AlLa₂N₅W in P1̄, no. 2 was studied in ML-r2SCAN, where its mh equals 1.68 m₀.
Within ML-r²SCAN+rVV10, InRbSb₄ in C2, no. 5 is found to have a mh of 0.61 m₀.
Within ML-r2SCAN, Y3LuO6 in P-1 is found to have a mh of 4.0 m₀.
CsCaF3 in Pm-3m was studied in ML-r2SCAN, where its mh equals 5.8 m₀.